Machine-learning estimates, not calculations

With surrogate r2SCAN+rVV10, we obtain for the Ga(001)/OsP2(010) interface (remark: this method failed a lab check: work of separation) an interface separation energy of 1.77 J/m2.
Calculations on the NaBr(100)/Ag3PS4(100) interface with surrogate r2SCAN+rVV10 yield an interface separation energy of 0.28 J/m2.
With surrogate r2SCAN+rVV10, we obtain for F-43m TbNiSb(110) on P21/c LaTaO4(001) an interface separation energy of 1.13 J/m2.
Calculations on the LiTl(100)/rhombohedral Al2O3(0001) interface with surrogate r2SCAN+rVV10 (remark: this method failed a lab check: work of separation) yield an interface separation energy of 1.98 J/m2.
Calculations on the KPrS2(10-14)/Cu2CdSnTe4(001) interface with surrogate r2SCAN+rVV10 yield an interface separation energy of 0.55 J/m2.
With surrogate r2SCAN+rVV10, we obtain for the YAg(111)/YSi(010) interface an interface separation energy of 2.01 J/m2.
With surrogate r2SCAN+rVV10, we obtain for the KZnF3(110)/Ge(110) interface an interface separation energy of 0.93 J/m2.
With surrogate r2SCAN+rVV10, we obtain for the Nd(0001)/V3Si(110) interface an interface separation energy of 3.36 J/m2.
With surrogate r2SCAN+rVV10, we obtain for P63/mmc Cd(10-11) on C2 Ni5Ge3(110) an interface separation energy of 2.2 J/m2.
Calculations on the YbPd(110)/BaWO4(001) interface with surrogate r2SCAN+rVV10 (remark: this method failed a lab check: work of separation) yield an interface separation energy of 0.95 J/m2.
With surrogate r2SCAN+rVV10, we obtain for the LiTl(110)/Ti6O(10-10) interface an interface separation energy of 2.27 J/m2.
Calculations on the Pt2Si(100)/In(110) interface with surrogate r2SCAN+rVV10 yield an interface separation energy of 2.25 J/m2.
Calculations on Pm-3m YPt3(100) on Fm-3m BaTe(100) with surrogate r2SCAN+rVV10 (remark: this method failed a lab check: work of separation) yield an interface separation energy of 1.56 J/m2.
With surrogate r2SCAN+rVV10, we obtain for P21/m ZrTe3(001) on P-6m2 MoC(10-10) an interface separation energy of 0.75 J/m2.
Calculations on the Zr(0001)/Hf2Ge(211) interface with surrogate r2SCAN+rVV10 yield an interface separation energy of 3.64 J/m2.
With surrogate r2SCAN+rVV10, we obtain for the Y2C(0001)/Nb3Au(111) interface an interface separation energy of 2.72 J/m2.